Machine-learning estimates

We ran ML-r2SCAN+rVV10 on Sn(100) on RhSi(001) (FeSi structure) (remark: this method failed a lab check) and found that its reversible work per unit area to separate the interface into two free surfaces is 1.62 J m⁻².
We ran ML-r2SCAN on Al₂Mg₃O₁₀Si₂ (P3₁21, #152) (temp. 300 K) and found that its lattice thermal conductivity κl in the absence of isotopic disorder is 4.6 W/(m·K).
We ran ML-r2SCAN on GeO₆Sn₂ (P6₃mc, #186) (temperature: 300) and found that its directionally averaged lattice thermal conductivity κl at 300 K for a monoisotopic composition (Peierls–Boltzmann equation, r2SCAN) is 23.4 W/(m·K).
We ran ML-r2SCAN+U on IrMo₃O₁₂Tl₄ (R32, #155) (remark: without LO-TO splitting) and found that its highest Γ-point phonon frequency is 842 cm-1.